ML-RPBE predicts that the (010) surface of orthorhombic Ac2Hf17N15Si3 [Cmcm] has an adsorption energy of H by RPBE of -0.42 eV.
an ML model of the study of adsorption in HSE06 (starting from r2SCAN's structures) predicts that the (201) surface of orthorhombic Ni2O4Ti [Cmmm] has an adsorption energy of S by HSE06 of 0.64 eV.
ML-RPBE predicts that the (20-1) surface of monoclinic CoNi3S8 [C2/m] has an adsorption energy of O by RPBE of 1.58 eV.
ML-RPBE predicts that the (0001) surface of hexagonal Y [P63/mmc] has an adsorption energy of H by RPBE of -0.93 eV.
an ML model of the study of adsorption in HSE06 (starting from r2SCAN's structures) gives the (101) surface of tetragonal PScSr [P4/nmm] an adsorption energy of N by HSE06 of -2.44 eV.
ML-RPBE predicts that the (01-15) surface of rhombohedral C3Tl4 [R-3m] has an adsorption energy of O by RPBE of 0.80 eV.
ML-RPBE gives the (10-1) surface of monoclinic C2Ti2V [C2/c] an adsorption energy of C by RPBE of -0.24 eV.
ML-r²SCAN gives the (100) surface of Mg5B2 [Pmmm] an adsorption energy of OH by r2SCAN of -2.06 eV.
an ML model of the study of adsorption in HSE06 (starting from r2SCAN+rVV10's structures) gives the (001) surface of tetragonal Te2V3 [I4/mmm] an adsorption energy of O by HSE06 of 2.33 eV.
ML-RPBE gives the (0001) surface of TlBS2 [R-3m] an adsorption energy of H2O by RPBE of -0.13 eV.
ML-RPBE predicts that the (310) surface of tetragonal GaPd2Pr2 [P4/mbm] has an adsorption energy of N by RPBE of -0.60 eV.
an ML model of the study of adsorption in HSE06+D4 (starting from r2SCAN's structures) gives the (11-22) surface of trigonal Ba9N18Sc6Ti16Zr6 [P3m1] an adsorption energy of H by HSE06+D4 of -1.26 eV.
ML-BEEF-vdW, on RPBE's structures predicts that the (1110) surface of tetragonal B2CoMnSc [I-4m2] has an adsorption energy of CO by BEEF-vdW of -1.98 eV.
an ML model of the study of adsorption in HSE06 (starting from r2SCAN's structures) predicts that the (0001) surface of Cs3Pt3In5 [P-6m2] has an adsorption energy of CO by HSE06 of -0.61 eV.
ML-BEEF-vdW, on RPBE's structures predicts that the (001) surface of monoclinic Cu2F8Sb [C2/m] has an adsorption energy of N by BEEF-vdW of 3.05 eV.
ML-RPBE gives the (10-11) surface of rhombohedral Pt2Ti2Zr [R-3m] an adsorption energy of H by RPBE of -0.72 eV.
ML-RPBE gives the (100) surface of Ti3ThC4 [Pm-3m] an adsorption energy of H by RPBE of -0.73 eV.
ML-RPBE predicts that the (112) surface of tetragonal AlGePd6Y4 [P4/mmm] has an adsorption energy of H by RPBE of -0.45 eV.
ML-RPBE gives the (112) surface of Ba2Pt4Sb3As [P-4m2] an adsorption energy of H by RPBE of -0.04 eV.
an ML model of the study of adsorption in HSE06+D4 (starting from r2SCAN+rVV10's structures) predicts that the (110) surface of MgSnP2 [I-42d] has an adsorption energy of S by HSE06+D4 of -0.56 eV.
an ML model of the study of adsorption in HSE06 (starting from r2SCAN's structures) gives the (11-21) surface of hexagonal CuGeSc [P-62m] an adsorption energy of H by HSE06 of -0.96 eV.
ML-RPBE predicts that the (100) surface of orthorhombic CuNa2Pt2SnZnZr2 [Amm2] has an adsorption energy of H by RPBE of -0.29 eV.
ML-r²SCAN gives the (010) surface of orthorhombic Hf2Pd2Si3 [Cmcm] an adsorption energy of OOH by r2SCAN of 2.78 eV.
an ML model of the study of adsorption in HSE06+D4 (starting from r2SCAN+rVV10's structures) gives the (100) surface of tetragonal ordered Zn0.8Hg0.2S [I-4m2] an adsorption energy of S by HSE06+D4 of 0.75 eV.
ML-RPBE predicts that the (211) surface of cubic Bi6PtRh6Sn4 [Im-3m] has an adsorption energy of H by RPBE of -0.13 eV.
ML-RPBE gives the (10-14) surface of rhombohedral ordered Hf0.5Ti0.5N [R-3m] an adsorption energy of H by RPBE of -0.22 eV.
ML-RPBE predicts that the (100) surface of monoclinic Ir4Ni8O32Pt3Sn [P2] has an adsorption energy of O by RPBE of 2.63 eV.
ML-RPBE gives the (0001) surface of Ba2Pd6BiAs [R-3m] an adsorption energy of H by RPBE of -0.30 eV.
an ML model of the study of adsorption in HSE06+D4 (starting from r2SCAN's structures) gives the (10-1) surface of W15O37N3 [C2/m] an adsorption energy of H by HSE06+D4 of -0.73 eV.
ML-r²SCAN predicts that the (100) surface of orthorhombic La3Si5Y2 [Amm2] has an adsorption energy of CO by r2SCAN of -1.82 eV.
ML-RPBE gives the (041) surface of orthorhombic N4NbSc3 [Cmmm] an adsorption energy of N by RPBE of 1.14 eV.
ML-BEEF-vdW, on RPBE's structures predicts that the (100) surface of orthorhombic AsP2Ru3Ti3 [Pnma] has an adsorption energy of Cl by BEEF-vdW of -2.28 eV.